Predictions of a model fitted to DFT for real and hypothetical materials.

ML-r2SCAN run on crystalline SrW on an a-HfO₂ substrate (remark: a learned potential made the glass; this method failed a lab check) finished: effective metal work function = 3.30 eV